# Properties predicted by machine learning for real and hypothetical materials (not simulated directly)

Formula  Symmetry  Theory  Result
MgBa2O6  Pmn21, orthorhombic  ML-r2SCAN+U  mh* 4.1 mₑ
ordered ScTa0.1Nb0.9O4  P2, monoclinic  ML-DFT-r2SCAN  mh* 5.2 mₑ
C6H8BKN4  Cmc21, orthorhombic  ML-r2SCAN+rVV10  mh* 9.6 mₑ
BaNb3MoP5O23  P-4, tetragonal  ML-DFT-r2SCAN  mh* 18.4 mₑ
RbTl2S4  P-1, triclinic  ML-r2SCAN+rVV10  mh* 1.64 mₑ
Na2TcF6  P-3m1, trigonal  ML-DFT-r2SCAN  mh* 13.6 mₑ
ScIn3S6  P-31c, trigonal  ML-r2SCAN, averaged at 300 K, over all directions  ⟨mh*⟩ 1.55 mₑ
Cs2RbFeF6  Fm-3m, cubic  ML-r2SCAN+U  mh* 13.3 mₑ
Bi4W3O15  Ima2, orthorhombic  ML-r2SCAN+U  mh* 4.6 mₑ
Rb2NaCa3Tl4F15  P-1, triclinic  ML-DFT-r2SCAN  mh* 7.9 mₑ
Sr2GeTe4  P21/c, monoclinic  ML-r2SCAN+rVV10  mh* 0.69 mₑ
YK2BiS4  P2/m, monoclinic  ML-DFT-r2SCAN  mh* 0.92 mₑ
C3V2S8  Pbam, orthorhombic  ML-DFT-r2SCAN  mh* 2.68 mₑ
Cs8Li3Sc4AgCl24  P1, triclinic  ML-r2SCAN+rVV10  mh* 11.1 mₑ
CsGaCl2  C2/m  ML-r2SCAN+rVV10  mh* 1.58 mₑ
NaLi2CeBi2  P-3m1, trigonal  ML-r2SCAN+rVV10  mh* 0.62 mₑ
Cd2FeSeS2  Cmc21, orthorhombic  ML-DFT-r2SCAN  mh* 5.0 mₑ
MgCoSeN2  P-1, triclinic  ML-DFT-r2SCAN  mh* 2.24 mₑ
Ba2BeAs2  Cmc21, orthorhombic  ML-r2SCAN+rVV10  mh* 0.49 mₑ
LiAt2  P-1  ML-r2SCAN+rVV10  mh* 0.81 mₑ
C2H8BrN5O  P-1, triclinic  ML-r2SCAN+rVV10  mh* 6.9 mₑ
Na4OIBr  I4mm  ML-r2SCAN+rVV10  mh* 5.5 mₑ
Rb2Ir(NH3)Cl5  Pnma, orthorhombic  ML-DFT-r2SCAN  mh* 5.9 mₑ
C13H16O5  C2, monoclinic  ML-r2SCAN+rVV10  mh* 9.1 mₑ